ML-r2SCAN+rVV10 with HSE06 band edges gives the cubic LaRh2(100)/orthorhombic CaTiO3(010) interface (remark: this method failed a lab check) a Φ_Bn of 0.3 eV.
ML-r2SCAN+D3 gives arsenic-tellurium-selenium-sulfur glass (59 at.% As, 5 at.% Te, 26 at.% Se and 10 at.% S) (remark: a learned potential made the glass) a predicted bandgap energy with band tails omitted of 1.5 eV.
ML-r2SCAN meta-GGA gives an isolated Se solute atom in Cu (space group I4/mmm, tetragonal) a solution energy relative to the elemental solute of 0.7 eV.
ML-r2SCAN meta-GGA gives Na4CdFe2SnO8 (space group C2/m, monoclinic) a predicted energy band gap of 1.7 eV.
ML-G0W0 with spin-orbit coupling gives Ca2GeS4 (space group Fd-3m, cubic) a predicted energy band gap of 1.4 eV.
an ML model of a dielectric-dependent hybrid with spin–orbit coupling gives the β-In0.25Ga1.75O3/β-Al1.25In0.25Ga0.5O3 interface, pseudomorphic on β-Al0.5Ga1.5O3(001) (remark: this method failed a lab check) an electron barrier from β-In0.25Ga1.75O3 into β-Al1.25In0.25Ga0.5O3 of 0.8 eV.
ML-r2SCAN+rVV10 with HSE06 band edges gives a cation-ordered rock-salt Li3NbO4(110)/rhombohedral Al4C3(0001) stack a hole barrier from Li3NbO4 into Al4C3 of -3.5 eV.
ML-r2SCAN+U+rVV10 gives ScBAs2O6 (space group C2/c, monoclinic) (remark: without LO-TO splitting) a highest-frequency Γ mode without LO–TO splitting of 1126 cm-1.